At the ML-r²SCAN+rVV10 with HSE06 band edges level, rhombohedral NaScO$_{2}$(10-14) on top of cubic Ge(110), fit 2 shows a valence band lineup (NaScO$_{2}$ measured from Ge) of -2.95 eV.

At the ML-r²SCAN with HSE06 band edges level, Au$_{3}$Zn in contact with Ge(111) (remark: this method failed a lab check) shows an n-type SBH of 0.70 eV.

According to ML-r2SCAN meta-GGA, Lu$_{14}$In$_{2}$Ru$_{8}$Se$_{5}$O$_{35}$ (#19) has a shear modulus of 64 GPa.

According to ML-r2SCAN meta-GGA, a (100) slab of SrBeGeO$_{4}$ (#82) has a surface energy of 1.02 J m⁻².

At the ML-r²SCAN+rVV10 with HSE06 band edges level, selenium on the antimony site in TlSbSe$_{2}$ (#12) (growth conditions giving the lowest defect formation energy) (remark: further charges may be stable) shows a formation energy with the Fermi level at midgap of 0.63 eV.

At the ML-r²SCAN and r²SCAN+rVV10 level, PaCoSn (#216) shows an ion-clamped dielectric constant of 26.8.

At the ML-r2SCAN meta-GGA level, Te dissolved in Cu at 400 K shows a Gibbs free energy of grain boundary segregation of -0.97 eV.

According to ML-r2SCAN meta-GGA, ScB$_{12}$ in contact with 6H-SiC(0001) has an interfacial energy of 1.36 J m⁻².

At the ML-DD-r²SCANH with spin-orbit coupling level, Cd$_{12}$Zn$_{3}$GeS$_{16}$ (#217) shows an estimated electronic band gap of 1.87 eV.

At the ML-r2SCAN meta-GGA level, Rh$_{10}$Si$_{4}$In (#166) shows a shear modulus of 76 GPa.

According to ML-HSE06 hybrid DFT, indium at the nitrogen position in C$_{8}$H$_{8}$Cu$_{2}$N$_{8}$ (#14) (remark: further charges may be stable) has an E(1−/0) - E$_{VBM}$ of 2.37 eV.

According to ML-r²SCAN+rVV10, a-Ge$_{0.55}$Pb$_{0.45}$O$_{1.55}$ (remark: a learned potential made the glass) has a ρ of 6.26 g/cm³.

According to ML-r²SCAN+rVV10, TlHgInCl$_{2}$ (#212) has an effective mass of electrons of 0.47 m₀.

According to an ML model of a dielectric-dependent hybrid + SOC, PbTiO3/Sr0.5Pb0.5HfO3 on SrTiO3(001) (remark: this method failed a lab check) has a conduction band lineup (Sr$_{0.5}$Pb$_{0.5}$HfO$_{3}$ measured from PbTiO$_{3}$) of 1.31 eV.

At the ML-HSE06 + SOC level, In0.0625Al0.125Ga0.8125As0.75P0.25/ZnS0.375Se0.3125Te0.3125 on GaAs(110) (remark: this method failed a lab check) shows a conduction band lineup (ZnS$_{0.375}$Se$_{0.3125}$Te$_{0.3125}$ measured from In$_{0.0625}$Al$_{0.125}$Ga$_{0.8125}$As$_{0.75}$P$_{0.25}$) of 0.02 eV.

At the ML-r²SCAN+U level, SrVW$_{2}$O$_{8}$ (#150) shows an effective mass of electrons of 5.0 m₀.

At the ML-r2SCAN meta-GGA level, RuW on amorphous ZrO2 (remark: a learned potential made the glass) shows an unrelaxed work of adhesion of 2.64 J m⁻².

At the ML-r²SCAN+rVV10 with HSE06 band edges level, the 1L-WSi$_{2}$N$_{4}$/Cu(111) interface (remark: this method failed a lab check) shows an n-type SBH of 1.23 eV.

At the ML-r²SCAN+rVV10 with HSE06 band edges level, the 1L-SnS/AuIn$_{2}$(111) interface (remark: this method failed a lab check) shows an n-type SBH of 0.83 eV.

At the ML-r2SCAN meta-GGA level, a neutral Np vacancy in SrLiNpV3O10 (C2/c) (Np-rich) shows a defect formation enthalpy ΔH$_{f}$ of 7.55 eV.

According to ML-HSE06 + SOC, ZnS0.125Te0.875/Zn0.5Cd0.5Se on InP(001) (remark: this method failed a lab check) has a conduction band lineup (Zn$_{0.5}$Cd$_{0.5}$Se measured from ZnS$_{0.125}$Te$_{0.875}$) of -1.04 eV.

At the ML-r²SCAN+rVV10 level, AgInTeSe (#9) (temp. 300 K) shows a phonon thermal conductivity of the isotopically pure crystal of 0.88 W/(m·K).

According to ML-r²SCAN+rVV10, a-Al$_{0.7}$Y$_{0.17}$Hf$_{0.13}$O$_{1.57}$ (remark: a learned potential made the glass) has a formation energy relative to the pure elements of -3.41 eV atom⁻¹.

At the ML-r2SCAN meta-GGA level, a (010) slab of Mo$_{13}$Fe$_{3}$ (#38) shows a surface energy of 2.87 J m⁻².

At the ML model of a dielectric-dependent hybrid + SOC level, β-(Al$_{x}$Ga$_{1-x}$)$_{2}$O$_{3}$ (x = 0.625)/β-Al$_{1.25}$In$_{0.5}$Ga$_{0.25}$O$_{3}$, strained to β-Al$_{0.5}$Ga$_{1.5}$O$_{3}$ (−201) (remark: this method failed a lab check) shows a valence band lineup (β-Al$_{1.25}$Ga$_{0.75}$O$_{3}$ measured from β-Al$_{1.25}$In$_{0.5}$Ga$_{0.25}$O$_{3}$) of -0.45 eV.

According to ML-r²SCAN+rVV10, cubic YSb(100) on an orthorhombic antiperovskite Ca$_{3}$AsN(100) substrate (remark: this method failed a lab check) has a work of separation of 0.77 J m⁻².

According to ML-HSE06 hybrid DFT, U(BH$_{4}$)$_{4}$ (#63) has an ion-clamped dielectric constant of 3.02.

At the ML-r2SCAN meta-GGA level, AgPSe$_{2}$ (#9) shows an effective mass of electrons of 0.58 m₀.

According to ML-r2SCAN meta-GGA, the (112) surface of Cs5Rb4AuO (Cmcm) has a work function Φ of 1.82 eV.

At the ML-HSE06 + SOC level, In0.5Ga0.5P0.9375Sb0.0625/Al0.1875Ga0.8125As on GaAs(110) (remark: this method failed a lab check) shows a conduction band lineup (Al$_{0.1875}$Ga$_{0.8125}$As measured from In$_{0.5}$Ga$_{0.5}$P$_{0.9375}$Sb$_{0.0625}$) of 0.01 eV.

According to ML-r2SCAN meta-GGA, a (310) slab of Fe$_{9}$Ti$_{4}$ (#87) has a work function Φ of 3.91 eV.

According to an ML model of a dielectric-dependent hybrid + SOC, β-(Al$_{x}$Ga$_{1-x}$)$_{2}$O$_{3}$ (x = 0.375)/β-(Al$_{x}$Ga$_{1-x}$)$_{2}$O$_{3}$ (x = 0.625), strained to β-Al$_{0.75}$In$_{0.25}$GaO$_{3}$ (001) (remark: this method failed a lab check) has a conduction band lineup (β-Al$_{1.25}$Ga$_{0.75}$O$_{3}$ measured from β-Al$_{0.75}$Ga$_{1.25}$O$_{3}$) of 0.47 eV.